## hexagonal BaNiO3(10-10)/tetragonal CuGaS2(101) heterojunction
ML-r²SCAN+rVV10 with HSE06 band edges results
VBO (film − the substrate): -1.3 eV

## amorphous Ge17Sb13Se42Te28
ML-r²SCAN+D3 results
remark: a learned potential made the glass
E_form: -0.1 eV per atom

## SmNb2N4 (space group Cmcm), neutral N vacancy (V_N), μ_N at the N-rich limit
ML-r2SCAN results
formation energy: 2.4 eV

## C16H11NOS (space group Cc), O vacancy migration, ion charge: -2, path: the easiest
ML-HSE06 on a learned potential's paths results
migration energy barrier: 1.2 eV